Surrogate-model predictions

{"compound": "tetragonal FePt (001)/tetragonal K2PtCl4 (111) interface", "method": "ML-estimated r2SCAN+rVV10", "remark": "this method failed a lab check: work of separation", "work of interfacial separation [J/m2]": 1.5}
{"compound": "orthorhombic W2C (101)/hexagonal Mo2GaC (10-12) interface", "method": "ML-estimated r2SCAN+rVV10", "work of interfacial separation [J/m2]": 4.9}